Estimated by a model fitted to DFT

Formula & Method & Remark & Work of separation [J/m²] \\
\hline
Fm-3m Al(110) on I-42d CuGaSe2(101) & estimated r2SCAN+rVV10 & this method failed a lab check: work of separation & 1.12 \\
P63/mmc Hf(10-10) on F-43m BP(100) & estimated r2SCAN+rVV10 & this method failed a lab check: work of separation & 4.32 \\
cubic YIr$_{2}$ (100)/tetragonal Zr$_{3}$Si (110) & estimated r2SCAN+rVV10 & - & 4.23 \\
β′-NbRu (111)/bcc Li (110) & estimated r2SCAN+rVV10 & - & 2.75 \\
Fm-3m Rh(111) on F-43m ZnSe(110) & estimated r2SCAN+rVV10 & this method failed a lab check: work of separation & 1.69 \\
Pm-3m HfIr3(111) on P63/mmc Nb4AlC3(0001) & estimated r2SCAN+rVV10 & - & 5.51 \\
hexagonal Ti$_{2}$InN (0001)/hexagonal Ti (0001) & estimated r2SCAN+rVV10 & - & 4.53 \\
β′-NbRu (111)/L10 MnPt (110) & estimated r2SCAN+rVV10 & - & 4.08 \\
P6422 TaSi2(10-11) on P4/mmm FeNi(001) & estimated r2SCAN+rVV10 & - & 4.29 \\
fcc Ac (100)/cubic GaP (110) & estimated r2SCAN+rVV10 & this method failed a lab check: work of separation & 1.79 \\
cubic Co$_{2}$MnSi (110)/hexagonal YB$_{2}$ (11$\bar{2}$0) & estimated r2SCAN+rVV10 & - & 3.14 \\
interface between Cd (0001) and B-ended aluminium diboride-type MgB$_{2}$ (10$\bar{1}$4) & estimated r2SCAN+rVV10 & this method has passed no lab check, and failed one on pairs that react & 1.17 \\
interface between K (110) and TaN (10$\bar{1}$1) (ε-TaN type) & estimated r2SCAN+rVV10 & this method has passed no lab check, and failed one on pairs that react & 1.14 \\
β-Mo$_{2}$N (001)/cubic TaIr$_{3}$ (100) & estimated r2SCAN+rVV10 & - & 4.69 \\
tetragonal MoSi$_{2}$ (001)/tetragonal BaHfN$_{2}$ (001) & estimated r2SCAN+rVV10 & this method failed a lab check: work of separation & 0.92 \\
Pd(111) on NaF(001) (rock salt structure) & estimated r2SCAN+rVV10 & this method failed a lab check: a work of adhesion's change between two substrates & 0.47 \\
tetragonal Cu$_{2}$ZnSiTe$_{4}$ (110)/tetragonal BiOF (001) & estimated r2SCAN+rVV10 & - & 0.34 \\
interface between CuPd (110) and BaO-ended cubic perovskite-type BaSnO$_{3}$ (001) & estimated r2SCAN+rVV10 & this method failed a lab check: a work of adhesion's change between two substrates & 0.9 \\
Pm-3m LuPd(100) on I41/amd Sn(101) & estimated r2SCAN+rVV10 & - & 2.56 \\
cubic Pd$_{3}$Sn (110)/tetragonal W$_{2}$B (001) & estimated r2SCAN+rVV10 & - & 4.31 \\
B$_{27}$-TiB (001)/fcc Pt (111) & estimated r2SCAN+rVV10 & - & 5.15 \\
monoclinic TiO (201)/orthorhombic LaYO$_{3}$ (001) & estimated r2SCAN+rVV10 & this method failed a lab check: work of separation & 1.78 \\
P63/mmc Ti(0001) on Fddd Sc2Se3(001) & estimated r2SCAN+rVV10 & this method failed a lab check: work of separation & 1.97 \\
L12 Ni$_{3}$Si (110)/β-W (100) & estimated r2SCAN+rVV10 & - & 5.7 \\
fcc Au (100)/rhombohedral PdCoO$_{2}$ (0001) & estimated r2SCAN+rVV10 & - & 3.56 \\
Al(001) on Ta2C(01−12) (anti-CdI2 structure) & estimated r2SCAN+rVV10 & this method has passed no lab check, and failed one on pairs that react & 3.3 \\
I4/mcm Nb5Ge3(101) on P-3m1 Cs2PtC2(10-10) & estimated r2SCAN+rVV10 & this method failed a lab check: work of separation & 0.88 \\
cubic ZrMo$_{2}$ (100)/cubic YPt$_{3}$ (100) & estimated r2SCAN+rVV10 & - & 5.31 \\
orthorhombic V$_{2}$MoO$_{8}$ (010)/cubic GaP (110) & estimated r2SCAN+rVV10 & - & 1.31 \\
rhombohedral Ni$_{3}$C (10$\bar{1}$4)/cubic CdSe (100) & estimated r2SCAN+rVV10 & this method failed a lab check: work of separation & 1.85 \\
orthorhombic ZrTe$_{5}$ (021)/marcasite-type CuSe$_{2}$ (001) & estimated r2SCAN+rVV10 & - & 0.27 \\
Rh(111) on SrO(110) (rock salt structure) & estimated r2SCAN+rVV10 & this method failed a lab check: a work of adhesion's change between two substrates & 1.55 \\